Formula; Symmetry; Case; Functional; Remark; Result
cubic ZnGa2O4(110) grown on rhombohedral CdCN2(11-20); -; -; ML-r2SCAN+rVV10; this method failed a lab check; ideal work of separation (W_sep) 1.15 J/m²
Ba-Au-Al compound Ba2Au2Al; C2/m; (10-1)-oriented surface; ML-r2SCAN; -; work function φ 2.37 eV
Fe3CoNi4; Ama2; -; ML-r2SCAN; -; estimated band gap 0.00 eV
Pt11AgGe24 (platinum silver germanide); P2/m; -; ML-r2SCAN; -; shear modulus μ 50 GPa
Cs6Ni3Pt4Au10S2; P-1; -; ML-HSEsol; -; ΔHf -0.33 eV per atom
monoclinic Ba2ZnO3(001) grown on yellow TlI(111), lattice match 3; -; -; ML-r2SCAN+rVV10; this method failed a lab check; ideal work of separation (W_sep) 0.69 J/m²
amorphous silicon lanthanum oxide (La/(Si+La) = 0.29); -; -; ML-r2SCAN; a learned potential made the glass; estimated Eg (with band tails) 4.53 eV
K3TaS4 (potassium tantalum sulfide); I-43m; -; ML-r2SCAN+rVV10; without LO-TO splitting; ω_max(Γ) 431 cm-1
stack of two ThNI monolayers; -; -; ML-r2SCAN+rVV10; this method failed a lab check; work of adhesion (Wad) 0.277 J/m²
PSe2; C2; P and Se on each other's sites, charge: 0; ML-r2SCAN+rVV10; -; E_f (close antisite pair) 1.20 eV
Ra2Pt3O8 (radium platinum oxide); C2/m; (001)-oriented surface, from the bulk band edges; ML-r2SCAN+rVV10; -; ionization energy 2.27 eV
lanthanum dicyanamide (LaC6N9); Cmcm; (010)-oriented surface, from the bulk band edges; ML-r2SCAN; -; ionization energy 7.13 eV
germanium disulphide (GeS2); I-42d; germanium-site cobalt; ML-DD-RSH-CAM; further charges may be stable; (0/−) acceptor level above the valence band 1.10 eV
amorphous Te-P-As-Se (28 at.% P, 20 at.% As and 9 at.% Se, balance Te); -; -; ML-r2SCAN+rVV10; a learned potential made the glass; elastic modulus 20.6 GPa
BaCo on amorphous HfSiO4; -; -; ML-r2SCAN; "a learned potential made the glass; this method failed a lab check"; metal gate effective work function 3.60 eV
DyNbC2; P63/mmc; -; ML-HSE06; 4f levels left out; estimated band gap 0.00 eV